* C3N (R-3c), (10-14) facet: ML-RPBE adsorption energy of O by RPBE 1.3 eV
* crystalline Ti3ScN4 on amorphous HfO2 with 2 O/nm² between them: ML-r²SCAN (remark: a learned potential made the glass) unrelaxed work of separation 3.4 J/m²
* PbSe(110) with a NdB6(111) overlayer: ML-r2SCAN+rVV10 (remark: this method failed a lab check) work of separation 0.7 J/m²
* Re3B deposited on GaSb(100): ML-r²SCAN interface energy 1.7 J/m²
* As3In5Se12 (Ia-3d): ML-HSE06+D3 (remark: without LO-TO splitting) highest zone-center phonon frequency 247 cm-1
* Ba23BeZr4O32 (P-1): ML-r2SCAN0 (remark: without LO-TO splitting) highest zone-center phonon frequency 715 cm-1
* TcZn23O44(BO3) (I222): ML-r²SCAN bulk modulus 134 GPa
* SiC (P-3m1), (0001) facet: ML-r²SCAN surface energy 2.9 J/m2
* TiS2–ML SnS interface: ML-r2SCAN+rVV10 with HSE06 band edges (remark: this method failed a lab check) electron barrier 1.9 eV
* R-3m RbDyO2(10-14) on P-4m2 InGaSb2(100) [zincblende (110)]: ML-r2SCAN+rVV10 (remark: this method failed a lab check) work of separation 0.4 J/m²
* CuZn(110)/rutile-structured GeO2(110): ML-r2SCAN+rVV10 with HSE06 band edges electron barrier 0.6 eV
* Ni2ZrO4 (Fd-3m), (100) facet: an ML model of the study of adsorption in HSE06+D4 (starting from r2SCAN's structures) adsorption energy of OH by HSE06+D4 0.7 eV
* YMg6Zn2 (P4/mmm): ML-r²SCAN plasma frequency 5.8 eV
* Ni3Mo2Au (P4/mmm): ML-r²SCAN plasma frequency 5.3 eV
* monolayer PtS2 on Cd(10-10): ML-r2SCAN+rVV10 with HSE06 band edges (remark: this method failed a lab check) electron barrier 0.7 eV
* ZrPt2Cu (Pmmn), (120) facet: ML-RPBE adsorption energy of H by RPBE -0.4 eV
* Pd9Ag2Sb (P4/mmm): ML-r²SCAN plasma frequency 3.9 eV
* CoSi2(111)–ML MoSe2 interface: ML-r2SCAN+rVV10 unrelaxed work of separation 0.4 J/m²
* PbI2(0001) [4H polytype] with a ScAl3(111) overlayer: ML-r2SCAN+rVV10 (remark: this method failed a lab check) work of separation 0.3 J/m²
* In0.375Ga0.625As/AlAs0.8125Sb0.1875 on InP(001): ML-HSE06 + spin-orbit coupling (remark: this method failed a lab check) electron barrier from the first layer into the second 0.7 eV
* Rb3SSe2 (P-62m), (10-10) facet: ML-r2SCAN+rVV10 surface energy 0.3 J/m2
* Zn (Fm-3m), silicon dissolved at low concentration: ML-r²SCAN heat of solution from its element 0.9 eV
* Ni2MoO5 (C2/m), neutral V_O, O-rich regime: ML-r²SCAN formation energy 3.9 eV
* trirutile ZnSb2O6, Al_Zn, growth conditions giving the lowest defect formation energy: ML-r2SCAN with HSE06 band edges (remark: further charges may be stable) formation energy with Fermi level in mid gap -1.2 eV